# ML estimates for real and hypothetical materials

Na5Mn6Mo2P8O34 in P21
functional: ML-r2SCAN+U
hole mass: 12.4 m_e

CuH10C10P2O2I in C2
functional: ML-HSE
electronic permittivity: 3.26

Pnma Ca3SiO(110)/I-42d CuAlTe2(110) stack, lattice match 2
functional: ML-r2SCAN+rVV10 with HSE06 band edges
valence offset (film less substrate): 1.06 eV

a-S0.79Si0.17As0.04
functional: ML-r²SCAN
remark: a learned potential made the glass
static dielectric constant: 4.82